Surrogate-model predictions

At the ML-predicted r2SCAN+rVV10 level, orthorhombic hafnium monosilicide (001) deposited on tetragonal Hf₃Si₂(110) shows a work of separation (WoS) of 3.47 J/m2.
At the ML-predicted r2SCAN+rVV10 level, hexagonal hafnium(10-10) deposited on cubic ZrRu(100) shows a work of separation (WoS) of 5.58 J/m2.
At the ML-predicted r2SCAN+rVV10 level, F-43m BAs(110) on Fm-3m NaBr(110) shows a work of separation (WoS) of 0.27 J/m2.
At the ML-predicted r2SCAN+rVV10 level, aluminum(001) on TiSi-ended pentatitanium trisilicide (0001) (remark: this method has passed no lab check, and failed one on pairs that react) shows an interfacial cleavage energy of 2.42 J/m2.
According to ML-predicted r2SCAN+rVV10, Im-3m Na(100) on Fm-3m Au(111) has a work of separation (WoS) of 1.43 J/m2.
According to ML-predicted r2SCAN+rVV10, Amm2 BaTiO3(100) on P4/nmm BaZrN2(001) has a work of separation (WoS) of 3.05 J/m2.
According to ML-predicted r2SCAN+rVV10, tetragonal Ta₂Se(001) deposited on orthorhombic aluminum tetraoxycarbide (010) (remark: this method failed a lab check: work of separation) has a work of separation (WoS) of 0.23 J/m2.
At the ML-predicted r2SCAN+rVV10 level, orthorhombic IrGe(001) deposited on rhombohedral Bi₂Te₂S(0001) (remark: this method failed a lab check: work of separation) shows a work of separation (WoS) of 0.63 J/m2.
According to ML-predicted r2SCAN+rVV10, cubic niobium-tin(100) deposited on orthorhombic Gd₃NbO₇(010) (remark: this method failed a lab check: work of separation) has a work of separation (WoS) of 1.58 J/m2.
According to ML-predicted r2SCAN+rVV10, orthorhombic SrSn(111) deposited on monoclinic strontium metaniobate (010) (remark: this method failed a lab check: work of separation) has a work of separation (WoS) of 0.89 J/m2.
According to ML-predicted r2SCAN+rVV10, chalcopyrite CuBS₂(101) deposited on ferroelectric orthorhombic hafnium oxide (100) has a work of separation (WoS) of 0.9 J/m2.
According to ML-predicted r2SCAN+rVV10, niobium(110) on hafnium germanate (001) (remark: this method failed a lab check: a work of adhesion's change between two substrates) has an interfacial cleavage energy of 2.98 J/m2.
According to ML-predicted r2SCAN+rVV10, ζ-Fe2N-type divanadium carbide (110) deposited on orthorhombic platinum digermanide (110) has a work of separation (WoS) of 4.34 J/m2.
At the ML-predicted r2SCAN+rVV10 level, cubic tantalum nitride (100) deposited on CsCl-type TiRe(111) shows a work of separation (WoS) of 4.4 J/m2.
According to ML-predicted r2SCAN+rVV10, cubic TbHg(110) deposited on orthorhombic yttrium fluoride (010) (remark: this method failed a lab check: work of separation) has a work of separation (WoS) of 0.69 J/m2.
According to ML-predicted r2SCAN+rVV10, orthorhombic molybdenum digermanide (101) deposited on cubic lanthanum antimonide (100) has a work of separation (WoS) of 1.61 J/m2.
According to ML-predicted r2SCAN+rVV10, orthorhombic Pd₇Se₄(010) deposited on orthorhombic MgTe₂O₅(001) (remark: this method failed a lab check: work of separation) has a work of separation (WoS) of 0.88 J/m2.
According to ML-predicted r2SCAN+rVV10, tetragonal zinc fluoride (100) deposited on B1 magnesium oxide (100) has a work of separation (WoS) of 0.67 J/m2.
According to ML-predicted r2SCAN+rVV10, La(111) on PbWO4(101) (scheelite structure) (remark: this method failed a lab check: a work of adhesion's change between two substrates) has an interfacial cleavage energy of 1.64 J/m2.
According to ML-predicted r2SCAN+rVV10, Pnnm NiSb2(010) on Pm-3m RuAl(100) has a work of separation (WoS) of 3.79 J/m2.
According to ML-predicted r2SCAN+rVV10, Pmmn TaNi3(100) on Pnma Sr2Sn(001) (remark: this method failed a lab check: work of separation) has a work of separation (WoS) of 2.02 J/m2.
According to ML-predicted r2SCAN+rVV10, hexagonal manganese antimonide (10-10) deposited on hexagonal hafnium(0001) has a work of separation (WoS) of 2.88 J/m2.
At the ML-predicted r2SCAN+rVV10 level, hexagonal close-packed osmium(10-11) deposited on hexagonal magnesium diboride (10-11) shows a work of separation (WoS) of 4.5 J/m2.
At the ML-predicted r2SCAN+rVV10 level, P63/mmc Tc(10-10) on P63/mmc Ti(10-11) shows a work of separation (WoS) of 5.3 J/m2.
At the ML-predicted r2SCAN+rVV10 level, inverse perovskite Ti₃InN(110) deposited on CrB-type nickel monoboride (111) shows a work of separation (WoS) of 4.43 J/m2.
According to ML-predicted r2SCAN+rVV10, Cu(001) on Y2O3(110) (bixbyite structure) (remark: this method failed a lab check: a work of adhesion's change between two substrates) has an interfacial cleavage energy of 1.19 J/m2.
At the ML-predicted r2SCAN+rVV10 level, tetragonal Nb₃Si(110) deposited on A15 tungsten(100) shows a work of separation (WoS) of 5.65 J/m2.
According to ML-predicted r2SCAN+rVV10, Immm K2PtS2(011) on R-3m KLaO2(10-14) has a work of separation (WoS) of 0.42 J/m2.
At the ML-predicted r2SCAN+rVV10 level, β-Ta₂N(10-10) deposited on hexagonal zirconium(10-10) shows a work of separation (WoS) of 4.67 J/m2.
At the ML-predicted r2SCAN+rVV10 level, face-centered cubic aluminum(100) deposited on trigonal lanthanum oxysulfide (01-11) (remark: this method failed a lab check: work of separation) shows a work of separation (WoS) of 0.89 J/m2.
At the ML-predicted r2SCAN+rVV10 level, monoclinic Nb₆C₅(11-1) deposited on hexagonal gallium nitride (10-10) (remark: this method failed a lab check: work of separation) shows a work of separation (WoS) of 3.15 J/m2.
At the ML-predicted r2SCAN+rVV10 level, I4/m Nb4N5(100) on P-421m BaS3(100) (remark: this method failed a lab check: work of separation) shows a work of separation (WoS) of 2.35 J/m2.